Approximate values from a learned model for materials that may not exist

Q: What does ML-HSE06 hybrid DFT give for NiAl4GeO9 in P-1?
A: The electronic permittivity is 3.30.

Task: estimate the ML-HSE06 hybrid DFT result for Sr$_{16}$Cu$_7$WO$_{28}$ in P1.
Answer: electronic permittivity 4.84